Surrogate-model predictions

{"compound": "Fd-3m SrPd2(111) on Fm-3m SrCl2(110)", "method": "ML-r²SCAN+rVV10", "remark": "this method failed a lab check: work of separation", "W_sep [J m⁻²]": 0.7}
{"compound": "Pm-3m Ni3Si(100) on F-43m AlP(100)", "method": "ML-r²SCAN+rVV10", "remark": "this method failed a lab check: work of separation", "W_sep [J m⁻²]": 3.8}
{"compound": "rhombohedral Sr2NI(11-20)/orthorhombic BaCl2(001)", "method": "ML-r²SCAN+rVV10", "W_sep [J m⁻²]": 0.6}
{"compound": "cubic LaS(100)/orthorhombic Si2N2O(010)", "method": "ML-r²SCAN+rVV10", "remark": "this method failed a lab check: work of separation", "W_sep [J m⁻²]": 1.9}
{"compound": "Pm-3m SrHg(110) on Pm-3m LaSn3(110)", "method": "ML-r²SCAN+rVV10", "W_sep [J m⁻²]": 1.4}
{"compound": "hexagonal LaCu2(10-11)/hexagonal BaAg5(11-21)", "method": "ML-r²SCAN+rVV10", "W_sep [J m⁻²]": 1.8}
{"compound": "hexagonal ZrB2(11-20)/cubic Cu(111)", "method": "ML-r²SCAN+rVV10", "W_sep [J m⁻²]": 3.6}
{"compound": "P63mc PbI2(0001) on P63/mmc InSe(0001)", "method": "ML-r²SCAN+rVV10", "W_sep [J m⁻²]": 0.2}